Estimates for ideal, clean interfaces

- P21/m ZrS3(001) on R-3m KNdS2(10-14): ML-predicted r²SCAN+rVV10 separation work 0.34 J/m2
- Zn2SnO4(001) (Imma) [spinel (100)] on an YCuS2(100) (Pnma) substrate: ML-predicted r²SCAN+rVV10 separation work 0.86 J/m2
- Im-3m Cs(110) on Fd-3m La2Hf2O7(110): ML-predicted r²SCAN+rVV10 (remark: this method failed a lab check: work of separation) separation work 0.42 J/m2
- I-42m Cu2CdSnS4(001) on Fd-3m Si(111): ML-predicted r²SCAN+rVV10 separation work 1.65 J/m2
- MoP(0001) (P-6m2) on a TaRu(110) (P4/mmm) substrate: ML-predicted r²SCAN+rVV10 separation work 5.5 J/m2
- NbGa3(001) (I4/mmm) on a GeTe(100) (Fm-3m) substrate: ML-predicted r²SCAN+rVV10 (remark: this method failed a lab check: work of separation) separation work 1.39 J/m2
- Nb2B3(010) (Cmcm) on an YbHg(100) (Pm-3m) substrate: ML-predicted r²SCAN+rVV10 separation work 2.64 J/m2
- Pd2Si(0001) (P-62m) on a GaN(0001)B (P63mc) substrate: ML-predicted r²SCAN+rVV10 (remark: this method failed a lab check: work of separation) separation work 2.55 J/m2
- Fm-3m VH2(111) on Fm-3m Ac(110): ML-predicted r²SCAN+rVV10 separation work 1.51 J/m2
- R-3c LaAlO3(11-20) on Ama2 Sr2SnS4(100): ML-predicted r²SCAN+rVV10 separation work 0.57 J/m2
- ScNbO4(110) (P2/c) on a ScTaO4(110) (P2/c) substrate: ML-predicted r²SCAN+rVV10 separation work 2.93 J/m2
- ZrTe(10-10) (P-6m2) on a Co(111) (Fm-3m) substrate: ML-predicted r²SCAN+rVV10 separation work 1.48 J/m2
- YB2(11-20) (P6/mmm) on a Hf2Te(001) (C2/m) substrate: ML-predicted r²SCAN+rVV10 separation work 1.81 J/m2
- NaBr(100) (Fm-3m) on a RbLuSe2(0001) (R-3m) substrate: ML-predicted r²SCAN+rVV10 separation work 0.19 J/m2
- P63/mmc Zr2InN(0001) on P6/mmm LaGa2(10-11): ML-predicted r²SCAN+rVV10 separation work 2.83 J/m2
- SrPd5(0001) (P6/mmm) on a MoO2(010) (P21/c) substrate: ML-predicted r²SCAN+rVV10 separation work 1.83 J/m2